Estimates from a network trained on simulations for known or invented materials (not simulated directly):

ML-r²SCAN predicts that CrK₂S₄ (Pnma) has an effective LO phonon energy ħω_LO of 17.4 meV.